Q: What does ML-r²SCAN give for a (010)-oriented surface of barium aluminum niobium oxide Ba₄AlNbO₈ in No. 65 (from the bulk band edges)?
A: The ionization energy is 3.09 eV.

Q: What does ML-r²SCAN give for a LaSi/AlN(101̄0) stack?
A: The γ_int is 1.62 J/m².

Task: estimate the ML-r2SCAN+rVV10 result for a-Te₀.₆₅Hf₀.₃Ba₀.₀₅O₁.₉₅ (remark: a learned potential made the glass).
Answer: dens. 6.27 g/cm^3

Q: What does ML-r2SCAN+rVV10 with HSE06 band edges give for orthorhombic NiSi(111) deposited on monoclinic Al₂O₃(100), lattice match 2 (remark: this method failed a lab check)?
A: The n-type barrier height is 2.49 eV.